formula & space group & case & method & remark & result \\
\hline
OsZnSrO$_{5}$ & P$\bar{6}$m2, #187 & - & ML-DFT (r2SCAN) & - & formation energy from the elements -1.72 eV atom⁻¹ \\
interface of Al$_{0.5}$Ga$_{0.5}$As$_{0.0625}$Sb$_{0.9375}$ with In$_{x}$Al$_{1-x}$As (x = 0.9375) on a (001) GaSb substrate & - & - & ML-HSE06 + SOC & this method failed a lab check & ΔE$_{v}$ (Al$_{0.5}$Ga$_{0.5}$As$_{0.0625}$Sb$_{0.9375}$ relative to In$_{0.9375}$Al$_{0.0625}$As) 0.36 eV \\
Y$_{3}$SbO$_{7}$ (1 0 0) surface & Cmcm, #63 & from the bulk band edges & ML-DFT (r2SCAN) & - & ionization energy 4.30 eV \\
BaAsO$_{3}$ & P2/c, #13 & - & ML-r2SCANh & - & static k value 8.8 \\
largely disordered AgTi/HfO$_{2}$ interface, with 4.5 O/nm² at the interface & - & - & ML-DFT (r2SCAN) & a learned potential made the glass; this method failed a lab check & WF_eff 3.79 eV \\
CuIr$_{3}$La$_{2}$Si$_{4}$ & P$\bar{4}$m2, #115 & - & ML-DFT (r2SCAN) & - & plasma energy ħω_p 4.00 eV \\
ZrO$_{2}$(100) [P4$_{2}$/nmc]/LiF(100) [Fm$\bar{3}$m] heterojunction & - & - & ML-r2SCAN+rVV10 with HSE06 band edges & - & ΔE$_{v}$ (ZrO$_{2}$ relative to LiF) 2.92 eV \\
hexagonal Mg(0001) on top of orthorhombic Ag2BaSnSe4(100) & - & - & ML-r2SCAN+rVV10 & this method failed a lab check & work of separation W$_{sep}$ 0.95 J m-2 \\